Neural-network predictions for real and hypothetical materials:

We ran ML-r2SCAN+U and HSE06 on C11H11NO5Zn (P21, monoclinic) and found that its total IR intensity is 7852 km/mol.